Surrogate-model predictions

* orthorhombic ScGe(010) deposited on orthorhombic Al2TiO5(010): ML-r²SCAN+rVV10 (remark: this method failed a lab check: work of separation) ideal work of separation 1.35 J m⁻²
* hexagonal Ru(10-10) deposited on hexagonal LaSeF(10-12): ML-r²SCAN+rVV10 (remark: this method failed a lab check: work of separation) ideal work of separation 2.01 J m⁻²